KFe2S3 in Cmcm
functional: ML-r2SCAN+rVV10
remark: without LO-TO splitting
highest phonon wavenumber at q = 0 (without LO–TO splitting): 416 cm⁻¹

P2NbO7F(131) in Cmmm, from the bulk band edges
functional: ML-hybrid DFT (HSE06)
ionization energy: 9.88 eV

Sr2CuAuAs2 in P-6m2, neutral Cu vacancy, Cu-rich
functional: ML-DFT (r2SCAN)
ΔE_f: -0.07 eV

Mo2Mn4Zn5Al2B2 in Cmmm
functional: ML-DFT (r2SCAN)
bulk modulus B: 124 GPa

amorphous SiO2/HfO2 with an oxide layer of 50% Nb and 50% V
functional: ML-DFT (r2SCAN)
remark: a learned potential made the glass; this method failed a lab check; the HfO2 is largely crystalline
shift in threshold voltage: -0.267 V

amorphous Mg0.5Bi0.5O1.07N0.12 on 4H-SiC
functional: ML-r2SCAN with hybrid band edges
remark: a learned potential made the glass; this method failed a lab check
conduction band lineup (Mg0.5Bi0.5O1.07N0.12 measured from 4H-SiC): -0.80 eV

GaAs1−xPx (x = 0.0625)/Al0.4375Ga0.5625As0.8125Sb0.1875 heterojunction, pseudomorphic on GaAs(001)
functional: ML-HSE06 with spin–orbit coupling
remark: this method failed a lab check
conduction band lineup (Al0.4375Ga0.5625As0.8125Sb0.1875 measured from GaAs0.9375P0.0625): 0.30 eV

K7Tb3Pd3N4O19 in Imm2
functional: ML-G0W0 with spin-orbit coupling
remark: 4f levels left out
estimated band-gap energy: 3.66 eV

Si1−xGex (x = 0.5)/Hg0.125Mg0.875S0.625Te0.375 heterojunction, pseudomorphic on InP(110)
functional: ML-HSE06 with spin–orbit coupling
remark: this method failed a lab check
valence band lineup (Si0.5Ge0.5 measured from Hg0.125Mg0.875S0.625Te0.375): 1.25 eV

Ca3Al2Ga9(123) in Immm
functional: ML-DFT (r2SCAN)
specific surface energy: 0.75 J/m2

fcc Cu(111) covered by cubic FeRh(111), fit 3
functional: ML-r2SCAN+rVV10
remark: this method failed a lab check
work of interfacial separation: 3.46 J/m2

a-Ti-Si-Ag (25 at.% Si and 25 at.% Ag, balance Ti)
functional: ML-r2SCAN+rVV10
remark: a learned potential made the glass
density (d): 5.94 g/cm3

fcc Ni(110)/tetragonal ZnCN2(110) contact
functional: ML-r2SCAN+rVV10 with HSE06 band edges
remark: this method failed a lab check
Schottky barrier Φ_n: 2.61 eV

Ni8ZnSi2(10-1) in C2/m
functional: ML-DFT (r2SCAN)
work function Φ: 4.68 eV

non-crystalline Si0.84La0.08Ca0.04Li0.04O1.86
functional: ML-DFT (r2SCAN)
remark: a learned potential made the glass
zero-frequency dielectric constant: 5.57

CuLa2O4(100) in C2/c, from the bulk band edges
functional: ML-r2SCAN+U
ionization energy: 4.80 eV

RbInSb2O7 in P21/c
functional: ML-DFT (r2SCAN)
electron effective mass m*: 0.33 m₀

MgZrO3 in R-3
functional: ML-DFT (r2SCAN)
hole effective mass: 3.6 m₀

Ba3La2Sb4(121) in P21/m
functional: ML-r2SCAN+rVV10
ionization energy: 3.49 eV

Al3V4Fe18Ru3(021) in C2
functional: ML-DFT (r2SCAN)
specific surface energy: 2.58 J/m2

ZrNiCuZn in F-43m
functional: ML-DFT (r2SCAN)
E_form: -0.27 eV/atom

C6H24N4O8 in P-1
functional: ML-r2SCAN+rVV10
E_form: -0.59 eV/atom

Zn0.6875Mg0.3125S0.1875Se0.8125/GaAs1−xSbx (x = 0.25) heterojunction, pseudomorphic on InP(001)
functional: ML-HSE06 with spin–orbit coupling
remark: this method failed a lab check
conduction band lineup (GaAs0.75Sb0.25 measured from Zn0.6875Mg0.3125S0.1875Se0.8125): -0.39 eV

Sr7Pd2Ga2(221) in C2/m
functional: ML-DFT (r2SCAN)
specific surface energy: 0.48 J/m2